Q: What does ML-r2SCAN give for K$_4$SnSi$_7$As$_{12}$ (C2/c, monoclinic) (temperature: 300)?
A: The average lattice thermal conductivity κ$_L$ at 300 K without isotope scattering (Boltzmann transport equation, r2SCAN) is 0.8 W m-1 K-1.

Task: estimate the ML-r²SCAN+rVV10 result for K$_6$Li$_6$U$_3$Si$_2$Se$_{18}$ (C2/m, monoclinic).
Answer: conduction-band effective mass 13 m0

Task: estimate the ML-r²SCAN+U result for SrFe$_2$O$_4$ (P2$_1$/m, monoclinic) (remark: without LO-TO splitting).
Answer: ω$_{max}$(Γ) 612 cm⁻¹

Task: estimate the ML-r²SCAN+rVV10 result for the (1 0 1) Si$_{15}$O$_8$N$_{14}$ surface (Cc, monoclinic).
Answer: γ$_{surf}$ 2.4 J m-2

Q: What does ML-r2SCAN give for Mg$_4$B$_7$Ir$_8$Pd$_{14}$ (R3, rhombohedral)?
A: The Drude plasma frequency is 2.7 eV.

Q: What does ML-HSE06 give for amorphous SiO$_2$-La$_2$O$_3$-TiO$_2$ (23.5 mol% La$_2$O$_3$ and 12.3 mol% TiO$_2$, balance SiO$_2$) (remark: a learned potential made the glass)?
A: The predicted E$_g$ including tail states is 5.0 eV.

Q: What does ML-r²SCAN+rVV10 give for tetragonal Cu$_2$ZnGeSe$_4$(101) on a rhombohedral LiPb(01$\bar{1}$2) substrate (remark: this method failed a lab check)?
A: The work of separation (WoS) is 1.0 J m-2.

Task: estimate the ML-r2SCAN result for NaBaTiTaO$_6$ (R3m, rhombohedral).
Answer: predicted E$_{gap}$ 2.6 eV